Surrogate-model predictions for known or invented materials.

When the barium cobalt platinum nitride Ba2CoPtN (space group P-1) is calculated with ML-DFT-HSE06, the estimated electronic band gap is 0.00 eV. When Fr2RbCeBr6 (space group Fm-3m) is calculated with ML-DFT-HSE06, the estimated electronic band gap is 4.55 eV. When HgZnNi2Te4 (space group P-42m) is calculated with ML-DFT-HSE06, the estimated electronic band gap is 0.54 eV. When PdSbSe3 (space group P2_1/m) is calculated with ML-DFT-HSE06, the estimated electronic band gap is 0.00 eV. When Na8Ti4Te2Se6S3O (space group C2) is calculated with an ML model of an optimally tuned hybrid with spin-orbit coupling, the estimated electronic band gap is 2.08 eV. We ran ML-HSE06+D3 on CuAlP2Se6 (space group Pbca) and found that its estimated electronic band gap is 2.42 eV. We ran ML-DFT-HSE06 on Fe2Te3Sn (space group P-31m) and found that its estimated electronic band gap is 0.00 eV. When the manganese platinum sulfide MnPtS4 (space group Imma) is calculated with ML-DFT-HSE06, the estimated electronic band gap is 1.09 eV. We ran ML-DFT-HSE06 on Cr8O23 (space group P2/c) and found that its estimated electronic band gap is 2.20 eV. We ran ML-DFT-HSE06 on MnAlSi2 (space group Cmc21) and found that its estimated electronic band gap is 0.06 eV. When AlPd4Cd8 (space group F-43m) is calculated with ML-DFT-HSE06, the estimated electronic band gap is 0.00 eV. When LiCu12B2P4O20 (space group P-1) is calculated with ML-G0W0 with spin-orbit coupling, the estimated electronic band gap is 1.56 eV. We ran ML-DFT-HSE06 on AgCeF4 (space group I41/a) and found that its estimated electronic band gap is 3.75 eV. We ran ML-HSEsol on Ag2CdSiTe4 (space group I-42m) and found that its estimated electronic band gap is 1.12 eV. When RbBiClF3 (space group Pbca) is calculated with ML-G0W0 with spin-orbit coupling, the estimated electronic band gap is 6.76 eV. We ran ML-DFT-HSE06 on ordered Ca0.75Sr0.25V3O8 (space group Cm) and found that its estimated electronic band gap is 2.03 eV.